formula  symmetry  system  theory  result
Zn2GeS4  Pnma  (100) surface plane  ML-r2SCAN  isotropic surface stress f (tensile positive) -0.14 N/m
SrCdP2O7  P-1  (010) surface plane, from the bulk band edges  ML-HSE06  EA 2.73 eV
Er2ZrS5  Pnma  -  ML-r2SCAN shifted to the HSE06 gap  589 nm absorption coefficient due to k-conserving transitions 0.1 per μm
Ba2CsSi2O6  R-3m  -  ML-r2SCAN with spin–orbit coupling  VB spin-splitting coefficient α 0.0000 eV Å
NaYMo2C4  Amm2  -  ML-r2SCAN  J_s 0.016 T
AgB6N5O5  Cm  -  ML-r2SCAN  mean phonon frequency 718 1/cm
Cs3K8Rb4Br15  Immm  -  ML-HSE06  predicted SOC-corrected minimum direct gap 5.26 eV
VFe6Hf5  Immm  (011) surface  ML-r2SCAN  isotropic surface stress f (tensile positive) 1.49 N/m
Ba2SrFe2TeO9  P-3c1  (0001) surface plane  ML-r2SCAN  predicted electronic band gap of the surface 2.20 eV
RbLaSeS  P-1  -  ML-r2SCAN+rVV10 shifted to the HSE06 gap  predicted absorption edge offset above E_g 0.265 eV
MgZnHfO4  Imma  at 300 kelvin  ML-r2SCAN  median group velocity of heat-carrying phonons 3.14 km/s
Ba2Mn3Si2B2O13  I-4  -  ML-r2SCAN+U  θ_Debye 480 K
Ti7Ta(CO3)16  P-1  (-111) surface plane  ML-r2SCAN  isotropic surface stress f (tensile positive) 0.48 N/m
CsAlH4  Pnma  -  ML-r2SCAN  frequency of the strongest IR mode 1232 1/cm
Cu3Se2S  P6_3/mmc  -  ML-r2SCAN  total DOS at the Fermi energy 0.421 per eV per atom
TaMn3VIr6Os3  P-3m1  -  ML-r2SCAN  spin-orbit-corrected formation energy per atom -0.34 eV atom⁻¹